Values estimated by a neural network for real and hypothetical materials (not simulated directly)

[ML-hybrid DFT (HSE06)] InGa7As8 [F-43m], C on As's site (remark: further charges may be stable): (0/-) acceptor level above the valence band = 0.04 eV
[ML-r2SCAN with HSE06's shift] melt-quenched amorphous S-Ga-In (14 at.% Ga and 10 at.% In, balance S) (remark: a learned potential made the glass; this method failed a lab check): predicted Tauc gap = 1.87 eV
[ML-r2SCAN with HSE06 band edges] Cr3Ga on InP (001) (remark: this method failed a lab check): n-type barrier height = 0.36 eV
[ML-HSE06+SOC] In0.1875Al0.1875Ga0.625As0.5Sb0.5/In0.5625Ga0.4375P on In0.75Al0.25As(001) (remark: this method failed a lab check): hole barrier from In0.1875Al0.1875Ga0.625As0.5Sb0.5 into In0.5625Ga0.4375P = 0.47 eV
[ML-DFT (r2SCAN)] CdSi7H2O6·3H2O [P1, #1]: formation energy per atom = -1.58 eV atom⁻¹
[ML-DFT (r2SCAN)] GaCo2Ho [Pmma, #51]: plasma energy = 2.95 eV
[ML-r2SCAN+rVV10] NbRuSb (100) (F-43m)/Rb2P3 (011) (Fmmm) interface (remark: this method failed a lab check): work of separation (WoS) = 1.26 J m-2
[ML-RPBE] UGe3 [P2/m], (100) surface: RPBE ΔE_ads(*Cl) = -1.26 eV